crystal  method  remark  work of separation [J/m²]
Ir(111) on Ta-ended Ta2N(0001) (ε-Fe2N structure)  ML-r2SCAN+rVV10  this method failed a lab check  6.6
Mg(0001)/orthorhombic perovskite-structured SrHfO3(001) interface  ML-r2SCAN+rVV10  this method failed a lab check  1.0
Al(001) on ZrO2(001) (baddeleyite structure)  ML-r2SCAN+rVV10  this method failed a lab check  1.3
Al(001) on Mo2C(111) (ζ-Fe2N structure)  ML-r2SCAN+rVV10  this method failed a lab check  3.3
Ag(111) on LiCl(001) (rock salt structure)  ML-r2SCAN+rVV10  this method failed a lab check  0.4
Pb(111)/CrB-structured NbB(111) interface  ML-r2SCAN+rVV10  this method failed a lab check  1.9
Pb(111) on Ta-ended TaN(10−12) (tungsten carbide structure)  ML-r2SCAN+rVV10  this method failed a lab check  2.4
Ag(111)/rock salt-structured LiF(110) interface  ML-r2SCAN+rVV10  this method failed a lab check  0.5
Ti(0001) on CaZrO3(001) (orthorhombic perovskite structure)  ML-r2SCAN+rVV10  this method failed a lab check  2.6
Tl(0001)/O-terminated delafossite-structured PtCoO2(0001) interface  ML-r2SCAN+rVV10  this method failed a lab check  2.1
CuZn(110)/CuAl2-structured W2B(101) interface  ML-r2SCAN+rVV10  this method failed a lab check  3.8
Fe(110)/MnP-structured PtSi(011) interface  ML-r2SCAN+rVV10  this method failed a lab check  3.5
RuAl(110)/rock salt-structured ZrN(001) interface  ML-r2SCAN+rVV10  this method failed a lab check  3.1
Nb(110)/B-terminated aluminium diboride-structured ScB2(0001) interface  ML-r2SCAN+rVV10  this method failed a lab check  6.6
Sr(111) on NbC(110) (rock salt structure)  ML-r2SCAN+rVV10  this method failed a lab check  2.6
Al(001)/rock salt-structured NbC(110) interface  ML-r2SCAN+rVV10  this method failed a lab check  3.5
AgMg(110)/Ga2O3(0001) (corundum type) interface  ML-r2SCAN+rVV10  this method failed a lab check  1.8
Cu(001)/rock salt-structured VN(001) interface  ML-r2SCAN+rVV10  this method failed a lab check  1.9
CuAu(101) on TaSi2(10−11) (C40 structure)  ML-r2SCAN+rVV10  this method failed a lab check  2.8
Co(0001) on MoN-ended MoN(11−20) (δ-MoN structure)  ML-r2SCAN+rVV10  this method failed a lab check  3.6
Nb(110)/B-terminated CuAl2-structured Mo2B(001) interface  ML-r2SCAN+rVV10  this method failed a lab check  5.2
Ga(010)/SnO2-terminated cubic perovskite-structured BaSnO3(001) interface  ML-r2SCAN+rVV10  this method failed a lab check  1.5
Pt3Sn(111)/cuprite-structured Cu2O(111) interface  ML-r2SCAN+rVV10  this method failed a lab check  1.9
Ag(111)/SiO2(0001) (quartz type) interface  ML-r2SCAN+rVV10  this method failed a lab check  0.3